Within ML-r2SCAN+rVV10, SnZn₄Sc₁₂Se₄S₁₉ (R3m) is found to have a mean lattice thermal conductivity with one isotope of each element at 300 K by the Boltzmann equation in r2SCAN of 3.6 W/(m K).
Within ML-r2SCAN+rVV10, Ta(110) on K-terminated KMgF₃(001) (remark: this method failed a lab check) is found to have a work of separation of 0.35 J/m².
glassy Bi₀.₇₂Zr₀.₂Ti₀.₀₈O₁.₆₄ was studied in ML-r2SCAN with HSE06's shift (remark: a learned potential made the glass; this method failed a lab check), where its estimated Tauc gap equals 3.28 eV.
glassy silicon boron oxynitride (Si₀.₈₆B₀.₁₄O₁.₂₈₇N₀.₄₂₉) was studied in ML-r2SCAN with HSE06's shift (remark: a learned potential made the glass; this method failed a lab check), where its estimated Tauc gap equals 5.61 eV.
ThSr₂O₄ (Pbam) was studied in ML-DFT-r2SCAN, where its mean lattice thermal conductivity with one isotope of each element at 300 K by the Boltzmann equation in r2SCAN equals 6.6 W/(m K).
Within ML-DFT-r2SCAN, Zn16Hf7TiO32 (C2/m) is found to have a bulk modulus of 142 GPa.
Within ML-DFT-r2SCAN, ZrTi15S32 (R-3m) is found to have an energy of formation of -1.50 eV per atom.
Within ML-r2SCAN+rVV10, C₄H₄Br₂O₂ (Pbca) is found to have a hole mass of 4.1 m_e.
K₂TeSe₄ (C2/m) was studied in ML-r2SCAN+rVV10, where its mean electron mass equals 0.47 electron masses.
A (111̄)-oriented surface of Zr₂SrO₅ (C2/m) was studied in ML-DFT-r2SCAN, where its ionization potential equals 5.62 eV.
amorphous Si49Ta48Y3 oxide was studied in ML-DFT-r2SCAN (remark: a learned potential made the glass), where its formation energy equals -2.95 eV/atom.
the junction between CdSe₀.₀₆₂₅S₀.₉₃₇₅ and ZnTe₀.₅₆₂₅S₀.₄₃₇₅ on GaAs(001) was studied in ML-HSE06 + spin-orbit coupling (remark: this method failed a lab check), where its hole barrier from the first layer into the second equals -1.09 eV.